TeGeO$_{5}$ [P4/n], (001) surface plane by ML-r2SCAN+U+rVV10 -> valence band maximum below the vacuum level 8.87 eV
MnIr$_{3}$ [Pm-3m], one manganese and one iridium atom with their lattice sites swapped, charge: 0 by ML-r2SCAN -> formation energy of a close antisite pair 0.64 eV
Ag$_{2}$CaSiS$_{4}$ [Pc], (010) surface plane by ML-r2SCAN -> r²SCAN adsorption energy of H 1.35 eV
Mg$_{2}$HgTe$_{3}$ [P3$_{1}$], (10-10) surface plane by ML-r2SCAN -> surface formation energy 0.26 J/m^2
CaCdN$_{4}$ [P6/mmm] by ML-r2SCAN+rVV10 -> predicted E$_{gap}$ 0.00 eV
Ba6Ga2O9 [I4/m] by ML-r2SCAN -> predicted E$_{gap}$ 3.49 eV
La$_{3}$AsN$_{5}$ [C2/m] by ML-r2SCAN -> Drude plasma frequency 1.73 eV
CaNiTa4O12 [Cmmm], (100) surface by ML-RPBE -> RPBE adsorption energy of H -0.74 eV